Estimated by a model fitted to DFT

Ti5Se4(100) on top of Dy2O2Te(103)
functional: estimated r²SCAN+rVV10
remark: this method failed a lab check: work of separation
work of separation: 0.86 J/m²

Pnma Nb2C(100) on R-3m PtTe(0001)
functional: estimated r²SCAN+rVV10
work of separation: 2.02 J/m²

ZrPtGe(001) on top of TbPO4(100)
functional: estimated r²SCAN+rVV10
remark: this method failed a lab check: work of separation
work of separation: 0.93 J/m²

trigonal SiO2(01-11) on top of GaPO4(10-12)
functional: estimated r²SCAN+rVV10
work of separation: 1.94 J/m²

PdAs2(100) on top of PbF2(110)
functional: estimated r²SCAN+rVV10
remark: this method failed a lab check: work of separation
work of separation: 0.43 J/m²

I4/mmm In(110) on P42/mnm SnO2(100)
functional: estimated r²SCAN+rVV10
remark: this method failed a lab check: work of separation
work of separation: 1.01 J/m²

NdHg(110) on top of TaO2(101)
functional: estimated r²SCAN+rVV10
work of separation: 1.99 J/m²

Fm-3m LaSe(100) on P63/mmc BN(0001)
functional: estimated r²SCAN+rVV10
remark: this method failed a lab check: work of separation
work of separation: 0.39 J/m²

Ni(110) on top of Sr2Si(100)
functional: estimated r²SCAN+rVV10
remark: this method failed a lab check: work of separation
work of separation: 2.33 J/m²

Mo(110) on top of HfSi(001)
functional: estimated r²SCAN+rVV10
work of separation: 3.96 J/m²

LiC(101) on top of AgAlO2(11-20)
functional: estimated r²SCAN+rVV10
work of separation: 0.9 J/m²

Dy(0001) on top of RbCl(100)
functional: estimated r²SCAN+rVV10
remark: this method failed a lab check: work of separation
work of separation: 0.38 J/m²

NbBO4(110) on top of MnPS3(001)
functional: estimated r²SCAN+rVV10
work of separation: 0.21 J/m²

LaMg3(111) on top of SrTiO3(100)
functional: estimated r²SCAN+rVV10
remark: this method failed a lab check: work of separation
work of separation: 2.29 J/m²

Fm-3m Rh2P(111) on I4/mcm TlInTe2(110)
functional: estimated r²SCAN+rVV10
remark: this method failed a lab check: work of separation
work of separation: 1.5 J/m²

R-3m Y2C(10-14) on P63/mmc Ti(10-11)
functional: estimated r²SCAN+rVV10
work of separation: 2.43 J/m²